These calculated values have been blurred a little, so none is exact

Calculations on Cl in interstitial configuration in the +1 charge state in rock-salt MgO with approximate HSE06 yield an energy barrier for diffusion (excluding formation) (in all three dimensions) of 1.84 eV.
Calculations on Ti(Ta) diffusing via V(Ta) in TaN (space group P-6m2) (WC-type) with approximate r2SCAN yield a migration barrier (within the (0 0 1) plane) of 3.56 eV.
With approximate HSE06, we obtain for Au_int carrying total charge -1 in bixbyite Y2O3 a kinetic barrier to long-range diffusion (in all three dimensions) of 1.54 eV.
Calculations on O interstitial, q = 0 in Si (space group Fd-3m) (diamond-cubic) with approximate r2SCAN (remark: At the highest saddle the closed shell isn't the lowest electronic state) yield a migration barrier (in all three dimensions) of 2.74 eV.